A fitted model's guesses for known or invented materials (not simulated directly).

[ML-r2SCAN+rVV10] amorphous Ga62Zn26Sn12 oxide (remark: a learned potential made the glass): density = 5.53 g/cm³
[ML-r2SCAN+rVV10 with HSE06 band edges] cubic LiAlGe (110)/rhombohedral Y6WO12 (11-20) interface: valence offset (film less substrate) = 3.52 eV
[ML-r2SCAN with HSE06 band edges] In2Mg2PN5 (P1), N_i (remark: further charges may be stable): transition level above valence band (+1/0) = 1.23 eV
[ML-r2SCAN+rVV10 with HSE06 band edges] rhombohedral KNdS2 (0001)/hexagonal CdSe (10-10) interface (remark: 4f levels left out): valence offset (film less substrate) = 1.49 eV
[ML-r2SCAN, quasi-harmonic to first order] Ta15V13Co3Pt6 (R-3): mean linear thermal expansion at 300 K by r2SCAN = 6.5 10⁻⁶/K
[ML-r2SCAN+rVV10] amorphous silicon calcium oxynitride (Si0.54Ca0.46O0.937N0.402) (remark: a learned potential made the glass): density = 2.89 g/cm³
[ML-r²SCAN] largely disordered La in contact with ZrO2, interfacial oxygen 7 nm⁻² (remark: a learned potential made the glass): unrelaxed work of separation = 4.26 J/m²
[ML-r2SCAN+rVV10] AlAgGeSe4 (I-4): hole mass = 1.22 m_e